Calculated results with some random noise added

{"formula": "polar orthorhombic HfO2", "case": "extra, interstitial H atom beside La substituting for Hf", "xc": "approximate HSE06", "0/-2 thermodynamic level below the CBM [eV]": 2.57}